Vac(O) migration in SnO (Pnma) (ion charge: -2, path: the easiest) was studied in ML-HSE06 on a learned potential's paths, where its diffusion barrier equals 0.72 eV.